intermetallic FeRhCuZn (I4̄m2, tetragonal) by ML-r2SCAN -> shear modulus 58 GPa